Estimates, from a fitted model

For each compound: ML-estimated lattice parameter a [Å]; ML-estimated bulk modulus [GPa]; ML-estimated formation enthalpy [eV/atom]
Mn₀.₉₈Mg₀.₀₁Ba₀.₀₀₇₈Eu₀.₀₀₂₂CO₃ (R3̄c, #167): 4.92 109 -1.87
CrSn₀.₉Ge₀.₁Te₃ (R3̄, #148): 7.8 34.0 -0.31
Ca₀.₁Sr₀.₉Zn₁₂ (I4/mmm, #139): 10.2 73 -0.17
SrGd₂PtO₅ (P4̄b2, #117): 6.9 153 -2.95
MnTa4Te8 (P63/mmc): 6.7 49.4 -0.48
Cs₂KTlF₆ (Fm3̄m, #225): 8.9 32.2 -2.65
Fe₀.₄Ga₀.₆ (Im3̄m, #229): 7.2 126 -0.18
Tl₄SnBr₆ (R3̄c, #167): 9.7 17.9 -0.88
HoMoSi (P4/nmm, #129): 4.25 117 -0.62
K₂PrNb₂BrO₇ (P4/mmm, #123): 4.00 62 -2.89
SrN2O4 (R-3m): 7.2 35.5 -1.18
La₆Fe₂₃C (Fm3̄m, #225): 8.1 97 -0.03
Ni₃CN (Pm3̄m, #221): 3.78 216 0.10
Co₅PbS₆O₂₄ (P3̄, #147): 8.3 60 -1.53
LaCa₄Ba₃O₁₂ (Im3̄, #204): 7.1 87 -2.76
Pr₃SiCl₃ (I4₁32, #214): 10.7 48.2 -1.91
CeNd₃In₂ (P6/mmm, #191): 5.11 48.9 -0.50
Te₀.₄MoSe₁.₆ (P6₃/mmc, #194): 3.31 46.5 -0.69
Eu₃Si₂Pt₇ (R3̄m, #166): 6.00 133 -1.00
Ga₄Ge₂HoNi (R3̄m, #166): 4.09 89 -0.46
V₃CoO (Pm3̄m, #221): 4.25 206 -0.93
Sr2Ge7 (P63/mmc): 7.2 52 -0.34
Fe₅Ga₃ (I4/mcm, #140): 6.6 133 -0.15
ZrN₀.₈₂ (Fm3̄m, #225): 5.31 215 -1.79
Ta3ICl6 (Pa-3): 10.1 26.9 -1.27
Mo4CP2 (P-62m): 8.4 272 -0.44
Dy₃AgGeS₇ (P6₃, #173): 9.5 72 -1.61
Zn₁.₄₄In₁.₅₆O₄ (Fd3̄m, #227): 5.09 166 -1.86
Ta₀.₃Ti₀.₇ (P6/mmm, #191): 5.31 124 -0.02
TeRu₂ (Fd3̄m, #227): 6.7 156 -0.12
Co₇B₃ (P6₃mc, #186): 6.7 250 -0.23
Ba₄NaGe₃Se₁₀Cl (P6₃, #173): 11.1 31.4 -1.42